1L-ZrS₂ in contact with Ni(100) by ML-r2SCAN+rVV10 with HSE06 band edges (remark: this method failed a lab check) → n-SBH 0.54 eV
CdMg₉O₁₀ (P1, #1) by ML-HSE06 → formation energy per atom -2.58 eV atom⁻¹
Cu₂HgSnS₄ (P321, #150), Cu_Hg + Hg_Cu antisite pair, charge: 0 by ML-r²SCAN → formation energy of a close antisite pair 0.28 eV
amorphous Si₂₄.₈Ti₅.₁Al₄.₁O₆₆ by ML-r²SCAN (remark: a learned potential made the glass) → estimated electronic gap counting tail states 3.35 eV
Rh(111)/X2 oxyorthosilicate-type Y₂SiO₅(001) by ML-r2SCAN+rVV10 with HSE06 band edges → n-SBH 3.71 eV
amorphous Sn₂₂.₇Pb₁₃.₁Ga₆.₃O₃₇.₆N₂₀.₃ by ML-r2SCAN with HSE06's shift (remark: a learned potential made the glass; this method failed a lab check) → estimated Tauc band gap 2.21 eV
Ta₂InGa₂O₉ (Pccn, #56) by ML-r2SCAN, quasi-harmonic to first order → average linear CTE at room temperature (r2SCAN) 5.6 ppm/K
Mg₃O₂Se (Cc, #9), Mg self-interstitial by ML-HSE06 (remark: further charges may be stable) → donor level (0/+1) above E_v 3.59 eV
Pt₃Sn contact to AlAs(001) by ML-r²SCAN → interface energy -0.12 J m⁻²
RuIr₄C (F4̄3m, #216) by ML-r2SCAN, quasi-harmonic to first order → average linear CTE at room temperature (r2SCAN) 6.4 ppm/K
Ba₃Mn/a-Al₂O₃ by ML-r²SCAN (remark: a learned potential made the glass) → work of separation with slabs frozen at the interface geometry 2.41 J m⁻²
MgSe/Al₀.₂₅In₀.₇₅As, (001) orientation, at the in-plane lattice constant of InP by ML-HSE06+SOC (remark: this method failed a lab check) → hole barrier from MgSe into In₀.₇₅Al₀.₂₅As -1.78 eV
Ba0.5Pb0.5Hf0.5Ti0.5O3/La0.5Y0.5LuO3 on Ba0.5Pb0.5Hf0.5Ti0.5O3(001) by an ML model of a dielectric-dependent hybrid+SOC (remark: this method failed a lab check) → hole barrier from Ba₀.₅Pb₀.₅Hf₀.₅Ti₀.₅O₃ into La₀.₅Y₀.₅LuO₃ 0.01 eV
Sr₃MgTa₂O₉ (P3̄m1, #164) by ML-HSE06 → electronic contribution to the dielectric constant 3.86
LaAg₅In₂ (Cm, #8) by ML-r²SCAN → electron-phonon resistivity at 300 K 28.9 μΩ·cm
Ag(110) (Fm3̄m)/SrWO₄(101) (I4₁/a) interface by ML-r2SCAN+rVV10 (remark: this method failed a lab check) → W_sep 0.57 J m⁻²
RaSr₃O₄ (Cmmm, #65), Cl at the O position by ML-r2SCAN with HSE06 band edges (remark: further charges may be stable) → donor level (0/+1) above E_v 4.01 eV
Ca₂AsI (P4/n, #85) by ML-r2SCAN and r2SCAN+rVV10 → electronic contribution to the dielectric constant 5.36
amorphous Si₁₈.₇Al₉.₉P₅.₅O₆₅.₉ by ML-r2SCAN with HSE06's shift (remark: a learned potential made the glass; this method failed a lab check) → estimated Tauc band gap 7.03 eV
Fe2Pd(P2O7)2 (P21/c) by ML-r2SCAN+U+rVV10 (remark: without LO-TO splitting) → highest Γ-point phonon frequency 1266 1/cm
Cs₂WF₆ (P3̄m1, #164), (0001) slab, from the bulk band edges by ML-HSE06 → VBM depth below vacuum 4.32 eV
Ce₃YN₄ (Cmmm, #65), neutral Y vacancy, under yttrium-rich conditions by ML-r²SCAN → formation enthalpy 4.65 eV
GaVO3(OH)2 (I213), at 300 K by ML-r2SCAN+rVV10 → lattice thermal conductivity without isotope scattering 3.8 W m⁻¹ K⁻¹
InGa3(BO3)4 (R-3) by ML-r2SCAN+rVV10, averaged at 300 K → avg. m_h* 4.3 m₀
AlSb₀.₆₈₇₅As₀.₃₁₂₅/AlSb, (110) orientation, at the in-plane lattice constant of Cd₀.₁₂₅Mg₀.₈₇₅Se by ML-HSE06+SOC (remark: this method failed a lab check) → electron barrier from AlAs₀.₃₁₂₅Sb₀.₆₈₇₅ into AlSb -0.04 eV
ScCo contact to c-BN(110) by ML-r²SCAN → interface energy 2.72 J m⁻²
I4/mmm In(110) on I-42d CuAlS2(110) by ML-r2SCAN+rVV10 (remark: this method failed a lab check) → W_sep 0.59 J m⁻²
amorphous Al₁₉.₇Sr₉.₂Y₈.₄La₄.₆O₅₈.₂ by ML-r²SCAN (remark: a learned potential made the glass) → estimated electronic gap counting tail states 3.98 eV
MgZnTe₄ (P2₁/c, #14), (100) slab by ML-r²SCAN → VBM depth below vacuum 5.14 eV
Ta₂Ti₂Fe₇Ag (Pm, #6), (101) slab by ML-r²SCAN → work function φ 4.02 eV
Ba6Nd2Ti4O17 (P63/mmc) by ML-HSE06 (remark: 4f levels left out) → estimated energy gap 4.48 eV
Al₃InAg₂As₂O₁₂ (R3m, #160) by ML-r²SCAN → estimated energy gap 1.60 eV